| crystal | symmetry | case | method | remark | result |
|---|---|---|---|---|---|
| CaPtNpO6 | P-31c | Cl_O, in the growth regime where the defect forms most readily | ML-r2SCAN with HSE06 band edges | further charges may be stable | E_form (E_F at midgap) 1.95 eV |
| Ba2Sr2In3 | R-3m | - | ML-r2SCAN meta-GGA | - | estimated energy gap 0.00 eV |
| SrRh2B2(111) surface | Fddd | - | ML-r2SCAN meta-GGA | - | E_surf 1.35 J/m^2 |
| (SiO₂)₀.₆₇₄(B₂O₃)₀.₁₄₃(SrO)₀.₁₈₃ glass | - | - | ML-r2SCAN with HSE06's shift | a learned potential made the glass; this method failed a lab check | estimated Tauc gap 6.90 eV |
| Y3BW3O15 | P3 | - | ML-r2SCAN meta-GGA | without LO-TO splitting | maximum zone-center phonon frequency (no LO-TO splitting) 1134 cm^-1 |
| LaCo2Ge2 | I4/mmm | - | ML-r2SCAN+rVV10 | - | E_f -0.54 eV atom⁻¹ |
| Ba6WO6F6 | R-3 | - | ML-r2SCAN and r2SCAN+rVV10 | - | static relative permittivity 11.9 |
| P63/mmc Mo2GaC(0001) on P6322 BaAl2O4(0001) | - | - | ML-r2SCAN+rVV10 with HSE06 band edges | this method failed a lab check | E_c − E_F at the interface 1.51 eV |
| MgHfO3(11-20) surface | R3c | - | an ML model of the study of adsorption in HSE06+D4 (starting from r2SCAN's structures) | - | HSE06+D4 adsorption energy of hydrogen 0.68 eV |
| La0.58Ga0.42O1.5 glass | - | - | ML-r2SCAN+rVV10 | a learned potential made the glass | density 5.84 g/cm3 |
| Mg3USiWN7 | I4mm | - | ML-r2SCAN meta-GGA | - | ion-clamped dielectric constant (r²SCAN) 7.32 |
| a-Pr0.6Nb0.4O1.16N0.5 on a GaN substrate | - | - | ML-r2SCAN with hybrid band edges | a learned potential made the glass; this method failed a lab check; 4f levels left out | ΔE_c (Pr0.6Nb0.4O1.16N0.5 relative to GaN) 0.92 eV |
| CaMgSe2 | Cmcm | - | ML-r2SCAN+rVV10 | - | estimated energy gap 2.67 eV |
| ordered Cd0.5Mg0.5Te | P-4m2 | diffusion of interstitial Te, path: the easiest | ML-HSE06 on a learned potential's paths | - | migration barrier E_m 0.26 eV |
| BiScO3/NaNbxSb1−xO3 (x = 0.75) interface, pseudomorphic on NaTa0.25Nb0.75O3(001) | - | - | an ML model of a dielectric-dependent hybrid + spin-orbit coupling | this method failed a lab check | ΔE_v (BiScO3 relative to NaNb0.75Sb0.25O3) 1.21 eV |
| InCu3Ni22P13 | Pmmm | - | ML-DFT-LDA | - | K_0 212 GPa |
| Cu2MoSe4 | P-42m | - | ML-r2SCAN+rVV10 | - | E_f -0.38 eV atom⁻¹ |
| ordered CdTe0.25Se0.75 | R3m | F_Te | ML-r2SCAN+rVV10 with HSE06 band edges | further charges may be stable | transition level ε(1+/0) measured from the VBM 0.89 eV |
| PbS(100) (Fm-3m)/BAs(110) (F-43m) | - | - | ML-r2SCAN+rVV10 with HSE06 band edges | - | ΔE_v (PbS relative to BAs) 0.19 eV |
| COF2(151) surface | Cmcm | from the bulk band edges | ML-HSE06 hybrid DFT | - | E_vac − E_VBM 9.78 eV |
| Sc4Ir7Ga6(321) surface | Im-3m | - | ML-r2SCAN meta-GGA | - | E_surf 1.84 J/m^2 |
| Cs5InMo4O16 | C2/c | F_O | ML-r2SCAN with HSE06 band edges | further charges may be stable | transition level ε(0/1-) measured from the VBM 4.96 eV |
| (TiO₂)₀.₇₄₁(Ga₂O₃)₀.₀₈₈(Bi₂O₃)₀.₀₈₈(ZrO₂)₀.₀₈₂ glass | - | - | ML-r2SCAN with HSE06's shift | a learned potential made the glass; this method failed a lab check | estimated Tauc gap 3.88 eV |
| Al(IO3)3 | P1 | - | ML-r2SCAN meta-GGA | without LO-TO splitting | maximum zone-center phonon frequency (no LO-TO splitting) 862 cm^-1 |
| Ca2Ag3O8 | C2/m | - | ML-HSE06 hybrid DFT | without LO-TO splitting | maximum zone-center phonon frequency (no LO-TO splitting) 667 cm^-1 |
| 1L BiOI/Zr(10-10) | - | - | ML-r2SCAN+rVV10 with HSE06 band edges | this method failed a lab check | E_c − E_F at the interface -0.68 eV |
| BS3F23 | P6_3mc | - | ML-r2SCAN+rVV10 | - | estimated energy gap 5.67 eV |
| W5Si3(100) (I4/mcm) on top of SrO(100) (Fm-3m) | - | - | ML-r2SCAN+rVV10 with HSE06 band edges | this method failed a lab check | E_c − E_F at the interface 1.47 eV |
| NiAl(110) on CaWO4(001) (scheelite structure) | - | - | ML-r2SCAN+rVV10 with HSE06 band edges | - | E_c − E_F at the interface 1.07 eV |
| KNbO3 | R-3 | - | ML-r2SCAN meta-GGA | - | static relative permittivity 12.7 |
| Si/AlAs1−xSbx (x = 0.3125) interface, pseudomorphic on InP(110) | - | - | ML-HSE06 + spin-orbit coupling | this method failed a lab check | ΔE_v (Si relative to AlAs0.6875Sb0.3125) 0.20 eV |
| GdDyUSe6 | P4_2/mnm | at 300 kelvin | ML-r2SCAN meta-GGA | - | lattice thermal conductivity κ_pure of isotopically pure material 1.67 W/(m·K) |